Surrogate-model predictions

Within ML-HSE06, the Cr_i-Ni_i pair in silicon is found to have a reaction energy gain for Cr_i(+1) + Ni_i(0) → Cr_i–Ni_i(+1) of 0.22 eV. Within ML-HSE06, the Cr interstitial directly beside interstitial O in Ge-I is found to have a E_B (neutral) of 0.57 eV. A missing Si atom paired with a Cr interstitial in 4H-SiC [P63mc] was studied in ML-estimated HSE06, where its binding energy associated with v_Si(-2) + Cr_i(+1) → v_Si–Cr_i(-1) equals 4.74 eV. Within ML-HSE06, Si occupying one C site directly beside an interstitial Ni atom in diamond (C) is found to have a complex binding energy, Si_C(0) + Ni_i(-1) → Si_C–Ni_i(-1) of 0.53 eV. Within ML-estimated HSE06, the first-neighbour pair formed by one I atom in place of a host Te atom and one Se atom in place of a host Te atom in zinc-blende CdTe is found to have a neutral complex dissociation energy of 0.06 eV. The Be_Mg-Cl_O pair in periclase (MgO) was studied in ML-HSE06, where its binding energy of the pair in charge state +1 equals 1.04 eV. Within ML-estimated HSE06, the 1NN complex of B substituting for In with O at a site normally held by P in zinc-blende InP is found to have a binding energy evaluated at the valence band's top of 0.44 eV. The Ag_Ge-Sn_Ge pair in SiGe, ordered as zinc blende (the real alloy is random) was studied in surrogate HSE06, where its neutral binding energy equals 0.11 eV. Within ML-predicted HSE06, substitutional P on the Si site and substitutional Ge on the Si site side by side in beta-Si3N4 [P63/m] is found to have a binding energy (positive if they attract) (Ge_Si(0) + P_Si(-1) → Ge_Si–P_Si(-1)) of 0.29 eV. Within estimated HSE06, a complex of Sr on the Ca site and a Co interstitial in fluorite CaF2 is found to have a charge-neutral pair binding energy of 0.2 eV. The first-neighbour pair formed by one Ga atom in place of a host Si atom and the Zn_Si substitutional defect in α-quartz SiO2 was studied in surrogate HSE06, where its binding energy for Ga_Si(0) + Zn_Si(0) → Ga_Si–Zn_Si(0) equals 1.29 eV. Within ML-HSE06, the C_N-O_i complex in w-AlN is found to have a complex binding energy, C_N(+1) + O_i(0) → C_N–O_i(+1) of 2.01 eV.